Surrogate-model predictions

[surrogate HSE06] hafnon (HfSiO4), carbon at a silicon site next to a strontium atom occupying a silicon site (remark: shallow levels aren't counted): thermodynamic charge transition level (-2/-4) from the valence band = 6.56 eV
[estimated HSE06] w-AlN, Nb on Al's site next to interstitial H: energy released by the reaction Nb_Al(+1) + H_i(-1) → Nb_Al–H_i(0) = 1.55 eV
[ML-predicted HSE06] alpha-quartz SiO2, single K interstitial directly beside a single As atom replacing Si: binding energy (positive if they attract) (between neutral defects) = 4.86 eV
[ML-HSE06] 3C-SiC, extra H atom between lattice sites and the Co_i defect on neighbouring sites: energy released by the reaction Co_i(+1) + H_i(-1) → Co_i–H_i(0) = 1.04 eV